Q: What does ML-hybrid DFT (HSE06) give for tetragonal Ra2CdMoO6 (space group I4/m)?
A: The predicted E_g is 3.66 eV.

Q: What does ML-hybrid DFT (HSE06) give for orthorhombic Mg3CoO4 (space group Pmn21)?
A: The predicted E_g is 4.12 eV.

Q: What does ML-hybrid DFT (HSE06) give for Bi2ZnF8 (space group C2/m)?
A: The predicted E_g is 5.89 eV.

Task: estimate the ML-HSE06+D3 result for tetragonal RaBiO2I (space group I41/amd).
Answer: predicted E_g 3.39 eV

Q: What does ML-HSE06+D3 give for Tl4Ho2TeGe4 (space group Cmc21) (remark: 4f levels left out)?
A: The predicted E_g is 0.04 eV.

Q: What does ML-DD-RSH-CAM with spin-orbit coupling give for hexagonal Bi2Si3O9 (space group P63/m)?
A: The predicted E_g is 6.38 eV.

Task: estimate the ML-hybrid DFT (HSE06) result for tetragonal MnNi12Ga3 (space group P4/mmm).
Answer: predicted E_g 0.00 eV

Task: estimate the ML-HSE06 with spin-orbit coupling result for CuPd2PtO6 (space group Cmmm).
Answer: predicted E_g 0.13 eV

Q: What does ML-hybrid DFT (HSE06) give for orthorhombic Li2CuAs (space group Cmcm)?
A: The predicted E_g is 0.68 eV.

Q: What does ML-DD-RSH-CAM with spin-orbit coupling give for monoclinic ScPaS4 (space group C2/m)?
A: The predicted E_g is 2.63 eV.

Task: estimate the ML-hybrid DFT (HSE06) result for monoclinic H2La2Pt3O10 (space group C2/c).
Answer: predicted E_g 2.66 eV

Task: estimate the ML-hybrid DFT (HSE06) result for orthorhombic CsSbAs (space group Fmmm).
Answer: predicted E_g 1.13 eV